Approximate values from a learned model

We ran ML-r2SCAN+rVV10, quasi-harmonic to first order on stannite-type Cu2ZnGeTe4 and found that its mean linear thermal expansion at 300 K by r2SCAN is 9.5 10⁻⁶/K.